Estimated by a model fitted to DFT

With surrogate r2SCAN+rVV10, we obtain for P2$_1$/m ZrTe$_3$ (001) covered by I4/mmm HfH$_2$ (101) an ideal work of separation of 1 J/m².
Calculations on I4/mmm TaNi2(001) on P6/mmm YCo5(10-10) with surrogate r2SCAN+rVV10 yield an ideal work of separation of 4.7 J/m².
With surrogate r2SCAN+rVV10, we obtain for Fd$\bar{3}$m LiGa (110) covered by Fd$\bar{3}$m LuRh$_2$ (110) an ideal work of separation of 2.9 J/m².
With surrogate r2SCAN+rVV10, we obtain for Pnma CsPbBr$_3$ (010) covered by Pm$\bar{3}$m LaZn (100) (remark: this method failed a lab check: work of separation) an ideal work of separation of 1.5 J/m².
With surrogate r2SCAN+rVV10, we obtain for R$\bar{3}$m SnSb$_2$Te$_4$ (0001) covered by P4/mmm TiAl (101) (remark: this method failed a lab check: work of separation) an ideal work of separation of 1.3 J/m².
Calculations on R$\bar{3}$m BaTiF$_6$ (10$\bar{1}$0) covered by Fm$\bar{3}$m Pt (111) with surrogate r2SCAN+rVV10 (remark: this method failed a lab check: work of separation) yield an ideal work of separation of 0.4 J/m².
With surrogate r2SCAN+rVV10, we obtain for F$\bar{4}$3m InSb (110) covered by Fm$\bar{3}$m Co$_2$MnSi (110) (remark: this method failed a lab check: work of separation) an ideal work of separation of 1.8 J/m².
With surrogate r2SCAN+rVV10, we obtain for I-43d Cu15Si4(110) on Pm-3n V3Ge(110) an ideal work of separation of 4.6 J/m².
With surrogate r2SCAN+rVV10, we obtain for Pm$\bar{3}$m Rb$_3$AuO (110) covered by I4/mmm TiAl$_3$ (112) (remark: this method failed a lab check: work of separation) an ideal work of separation of 0.4 J/m².
Calculations on I4/mmm TiH$_2$ (101) covered by Pm$\bar{3}$m NdHg (100) with surrogate r2SCAN+rVV10 yield an ideal work of separation of 1.9 J/m².
Calculations on Cmcm HfGe2(010) on Pm-3m ScF3(100) with surrogate r2SCAN+rVV10 (remark: this method failed a lab check: work of separation) yield an ideal work of separation of 0.9 J/m².
With surrogate r2SCAN+rVV10, we obtain for P6/mmm VB$_2$ (10$\bar{1}$2) covered by Pm$\bar{3}$m YZn (110) an ideal work of separation of 3.6 J/m².
Calculations on Fd$\bar{3}$m LaNi$_2$ (100) covered by Pm$\bar{3}$m VRh$_3$ (100) with surrogate r2SCAN+rVV10 yield an ideal work of separation of 4.2 J/m².
With surrogate r2SCAN+rVV10, we obtain for F$\bar{4}$3m CdSe (100) covered by P4/nmm NaMgAs (001) an ideal work of separation of 0.7 J/m².
Calculations on I4/m Ti$_4$O$_5$ (100) covered by Im$\bar{3}$m Cs (100) with surrogate r2SCAN+rVV10 yield an ideal work of separation of 0.8 J/m².
With surrogate r2SCAN+rVV10, we obtain for Fm$\bar{3}$m LiH (100) covered by Pm$\bar{3}$m HoRh (110) (remark: this method failed a lab check: work of separation) an ideal work of separation of 1.1 J/m².
With surrogate r2SCAN+rVV10, we obtain for Fd-3m LuRh2(100) on Cmcm YSi(001) an ideal work of separation of 3.2 J/m².
Calculations on Al3Sc(111) on N-ended Ta2N(11−21) (ε-Fe2N structure) with surrogate r2SCAN+rVV10 (remark: this method has passed no lab check, and failed one on pairs that react) yield an ideal work of separation of 2.4 J/m².
With surrogate r2SCAN+rVV10, we obtain for Fm$\bar{3}$m NaCl (100) covered by P4$_2$/mnm V$_8$N (100) (remark: this method failed a lab check: work of separation) an ideal work of separation of 0.6 J/m².
With surrogate r2SCAN+rVV10, we obtain for a Cd (0001) coating on quartz-type SiO$_2$ (0001) (remark: this method failed a lab check: a work of adhesion's change between two substrates) an ideal work of separation of 0.2 J/m².
With surrogate r2SCAN+rVV10, we obtain for Pnma SrZrO$_3$ (010) covered by Fm$\bar{3}$m PaAs (100) (remark: this method failed a lab check: work of separation) an ideal work of separation of 2 J/m².
Calculations on R$\bar{3}$m RbHoO$_2$ (10$\bar{1}$4) covered by F$\bar{4}$3m BN (110) with surrogate r2SCAN+rVV10 yield an ideal work of separation of 1 J/m².
With surrogate r2SCAN+rVV10, we obtain for R$\bar{3}$m Y$_2$C (10$\bar{1}$4) covered by Pm$\bar{3}$m TmAu (110) an ideal work of separation of 2 J/m².
With surrogate r2SCAN+rVV10, we obtain for Cu(001) on NiGe(210) (MnP structure) (remark: this method has passed no lab check, and failed one on pairs that react) an ideal work of separation of 2.6 J/m².
With surrogate r2SCAN+rVV10, we obtain for Pm$\bar{3}$m SrTl (110) covered by Pm$\bar{3}$m LaCd (110) an ideal work of separation of 1.7 J/m².
With surrogate r2SCAN+rVV10, we obtain for P2$_1$/m PbTi$_3$O$_7$ (001) covered by P6$_3$/mmc V$_2$GaC (0001) (remark: this method failed a lab check: work of separation) an ideal work of separation of 3 J/m².
Calculations on Pbcm PbO (100) covered by I4/mcm Zr$_2$Ni (110) with surrogate r2SCAN+rVV10 (remark: this method failed a lab check: work of separation) yield an ideal work of separation of 1.6 J/m².
Calculations on Pm$\bar{3}$m TmIn$_3$ (110) covered by Fm$\bar{3}$m Au (110) with surrogate r2SCAN+rVV10 yield an ideal work of separation of 2.6 J/m².
With surrogate r2SCAN+rVV10, we obtain for R$\bar{3}$m ScAlCO (01$\bar{1}$2) covered by I4/m Nb$_5$Se$_4$ (100) (remark: this method failed a lab check: work of separation) an ideal work of separation of 0.4 J/m².
With surrogate r2SCAN+rVV10, we obtain for a Cu$_3$Au (111) coating on LiTaO$_3$ (11$\bar{2}$0) (remark: this method failed a lab check: a work of adhesion's change between two substrates) an ideal work of separation of 0.9 J/m².
Calculations on P-31m Ta2N(0001) on Fm-3m PbSe(100) with surrogate r2SCAN+rVV10 (remark: this method failed a lab check: work of separation) yield an ideal work of separation of 2.6 J/m².
With surrogate r2SCAN+rVV10, we obtain for Pm$\bar{3}$n Nb$_3$Au (111) covered by Pm$\bar{3}$n Nb$_3$Pt (111) an ideal work of separation of 5.1 J/m².